## wurtz-stannite AgCd2GaS4(100) with a WC-type ZrTe(11-20) overlayer
ML-r2SCAN+rVV10 with HSE06 band edges results
remark: this method failed a lab check
electron injection barrier: 0.32 eV

## cerium niobate (space group P21/c, no. 14)
ML-r2SCAN+U and HSE06 results
static dielectric constant κ: 45.6

## Ga3Pd2Pr (space group P6/mmm, no. 191)
ML-DFT-r2SCAN results
bulk modulus B0: 117 GPa

## Al12TcNi10 (space group Immm)
ML-DFT-r2SCAN results
plasma energy ħω_p: 4.28 eV

## CrIn28Be3N32 (space group P3m1, no. 156)
ML-DFT-r2SCAN results
static dielectric constant κ: 15.3

## BeCdSi2P4 (space group I-4), Ni on Be's site
ML-r2SCAN with HSE06 band edges results
remark: further charges may be stable
(0/−) CTL above the VBM: 1.28 eV

## InxGa1−xAs (x = 0.375)/AlAs1−xSbx (x = 0.625) interface, strained to GaSb (001)
ML-HSE06 with spin–orbit coupling results
remark: this method failed a lab check
valence band step from AlAs0.375Sb0.625 to In0.375Ga0.625As: 0.17 eV

## Hf0.55Si0.16Zr0.15Al0.14O1.93 glass
ML-r2SCAN+rVV10 results
remark: a learned potential made the glass
volumetric mass density: 7.00 g/cm3

## AlN(0001) contacted by Fe3Ge
ML-r2SCAN with HSE06 band edges results
remark: this method failed a lab check
electron injection barrier: 2.39 eV

## TaNaN2 (space group I-42d, no. 122)
ML-DFT-r2SCAN results
me*: 0.74 m_e

## La0.5Bi0.5Ga0.25Sc0.75O3/SrxPb1−xHfO3 (x = 0.5) interface, strained to PbSnO3 (001)
an ML model of a dielectric-dependent hybrid with spin–orbit coupling results
remark: this method failed a lab check
valence band step from Sr0.5Pb0.5HfO3 to La0.5Bi0.5Ga0.25Sc0.75O3: -0.15 eV

## TiPdPb (space group P63/mmc), (10-10) surface
ML-DFT-r2SCAN results
electron work function: 4.41 eV

## (0 1 0) ZnRuCoY2 surface (space group Imm2, no. 44)
ML-RPBE results
sulfur adsorption energy calculated with the RPBE functional: -2.82 eV

## HfCd7In16Ge8Au32 (space group I-42m)
ML-DFT-HSE06 results
predicted Eg: 0.00 eV

## NaxAg1−xTaO3 (x = 0.5)/SrHfxSn1−xO3 (x = 0.25) interface, strained to SrTiO3 (001)
an ML model of a dielectric-dependent hybrid with spin–orbit coupling results
remark: this method failed a lab check
conduction band step from Na0.5Ag0.5TaO3 to SrHf0.25Sn0.75O3: 1.13 eV

## PbZnTeO3Br2 (space group Pnma, no. 62)
ML-DFT-r2SCAN results
mh: 3.6 m_e

## V2Sn2AsH6CBr9 (space group P21, no. 4)
ML-DFT-HSE06 results
predicted Eg: 2.77 eV

## KGe2SbSe6 (space group P-1, no. 2)
ML-DFT-r2SCAN results
predicted Eg: 1.58 eV

## BaPd2Si2 (space group I4/mmm), (001) surface
ML-DFT-r2SCAN results
γ_surf: 0.83 J m-2

## (3 3 1) AuScGe surface (space group F-43m, no. 216)
ML-DFT-r2SCAN results
γ_surf: 1.46 J m-2

## Ni3Ge (space group Pm-3n, no. 223), Ni diffusion via vacancies, path: the easiest
ML-r2SCAN on a learned potential's paths results
activation barrier for hopping: 0.90 eV

## α-Ga2O3(0001) contacted by ScSi
ML-DFT-r2SCAN results
interfacial energy γ: -5.18 J m-2

## SnS monolayer/Re(0001) interface
ML-r2SCAN+rVV10 results
unrelaxed work of adhesion: 2.66 J m-2

## Ti2Ge2SePt (space group P4mm)
ML-DFT-r2SCAN results
shear modulus: 55 GPa

## Se73Si14Zr13 glass
ML-DFT-r2SCAN results
remark: a learned potential made the glass
static dielectric constant ε0: 9.3

## rock-salt NaI(100) with an orthorhombic Mo2C(010) overlayer
ML-r2SCAN+rVV10 with HSE06 band edges results
remark: this method failed a lab check
electron injection barrier: 1.29 eV

## Ge39S11Sb6Si19Te25 glass
ML-DFT-HSE06 results
remark: a learned potential made the glass
predicted electronic band gap ignoring tail states: 1.49 eV

## Pm-3m ZrIr3(110) on Pnma CaSnO3(010)
ML-r2SCAN+rVV10 results
remark: this method failed a lab check
work per unit area to separate the interface into two free surfaces: 2.83 J m-2

## spinel Co3O4(100)/rhombohedral Sb2Te3(0001) heterostructure
ML-r2SCAN+rVV10 with HSE06 band edges results
valence band step from Sb2Te3 to Co3O4: -1.81 eV

## PtSe2 monolayer/Td-WTe2 interface
ML-r2SCAN+rVV10 results
unrelaxed work of adhesion: 0.27 J m-2

## Ca2GeSi3Te6 (space group C2/m)
ML-r2SCAN+rVV10 results
remark: without LO-TO splitting
ω_max(Γ): 301 cm⁻¹

## Ga4CdP4Se (space group R3m, no. 160), Cd diffusion via vacancies, ion charge: 2, path: the easiest
ML-r2SCAN on a learned potential's paths results
activation barrier for hopping: 0.72 eV